Surrogate-model predictions for materials that may not exist (not first-principles results)

We ran ML-r²SCAN+rVV10 on Bi and Se on each other's sites in K₃BiSe₃ (P2₁3, No. 198) (charge: 0) and found that its energy required to interchange two atoms on nearby lattice sites is 2.66 eV.